Machine-learning estimates, not calculations

crystal & space group & case & method & remark & result \\
\hline
SiC & P63mc & Be migration by the interstitial mechanism, 4H, charge 0 & ML-estimated r2SCAN & - & migration barrier 1.81 eV \\
alpha-gallium(III) nitride & - & Zn_Ga-Cu_i associate & surrogate HSE06 & shallow levels aren't counted & transition level above valence band (+1/0) 1.21 eV \\
α-aluminum oxide & R-3c & Si_O-Cu_i associate & estimated HSE06 & - & binding energy (positive if they attract) (Si_O(+1) + Cu_i(+1) → Si_O–Cu_i(+2)) 1.02 eV \\
α-quartz germania & P3_121 & silver diffusing interstitially, neutral charge state & surrogate r2SCAN & - & migration barrier 0.16 eV \\
beta-silicon nitride & P6_3/m & B_Si-Se_N associate & surrogate HSE06 & shallow levels aren't counted & transition level above valence band (0/-2) 5.37 eV \\
polar orthorhombic hafnia & Pca2_1 & chromium diffusing interstitially, 6+ charge state & ML-HSE06 & - & migration barrier 2.45 eV \\
ZrSiO4 (zirconium orthosilicate) & I4_1/amd & Al_Zr-Ca_Zr associate & ML-estimated HSE06 & - & binding energy (positive if they attract) (between neutral defects) 0.99 eV \\
tetragonal zirconium dioxide & P4_2/nmc & diffusion of the C_O-V_O complex, neutral charge state & surrogate r2SCAN & - & migration barrier 1.53 eV \\